C14H18Cl2N2Pd (P-1, no. 2) was studied in ML-r²SCAN+rVV10, where its distance to the next valence band equals 0.04 eV. CdSnSbP (R3m, no. 160) was studied in ML-r²SCAN+rVV10, where its interband ε2 (3 eV) equals 12. Within ML-r2SCAN meta-GGA, RbAg3TeS (C2/m, no. 12) is found to have a distance to the next valence band of 0.05 eV. yttrium dibromide (Pma2, no. 28) was studied in ML-r²SCAN+rVV10, where its distance to the next conduction band equals 0.0 eV. Eu3Pt2 (R-3) was studied in ML-r2SCAN meta-GGA, where its cohesive energy with spin-orbit coupling equals 4.3 eV/atom. intermetallic AuZrTiAg (P4mm, no. 99) was studied in ML-r2SCAN meta-GGA, where its absorption of a small sphere in water (400 to 700 nm) equals 13 μm²/μm³. intermetallic TiVCu4 (P4/mmm, no. 123) was studied in ML-r2SCAN meta-GGA, where its elastic constant (C66) equals 107 GPa. Within ML-r2SCAN meta-GGA, Li2AgZn(OCN)5 (Pmn2_1, no. 31) is found to have a gap slope with pressure of -70 meV/GPa. Within ML-r²SCAN with HSE06 band edges, S_P in Si3P4 (P-43m, no. 215) (remark: further charges may be stable) is found to have a transition level below conduction band (+1/0) of 0.0 eV. Within ML-r2SCAN meta-GGA, YMgFeCu (F-43m) is found to have an interband ε2 (0.5 eV) of 78. C2H8Si2S2Zn2 (Pbca) was studied in ML-r²SCAN+rVV10, where its hole density of states mass equals 3.7 m_e. Ag2Ba2SbP (P-6m2, no. 187) was studied in ML-r²SCAN+rVV10 shifted to the HSE06 gap, where its refractive index at long wavelengths equals 3.4. Within ML-r2SCAN meta-GGA, ZnRu2O5 (C2/c) is found to have a cohesive energy of 4.7 eV/atom. intermetallic CuAg5 (P4/nmm, no. 129) was studied in ML-r2SCAN meta-GGA, where its density equals 10 g/cm³. Within ML-r²SCAN+rVV10, Ba5GeF4 (I4/m, no. 87) is found to have a colour CIELAB (L*) of 59. Within ML-r2SCAN meta-GGA, intermetallic Ti2ZrCo (Ama2, no. 40) is found to have a log moment slope with log volume of 5.1.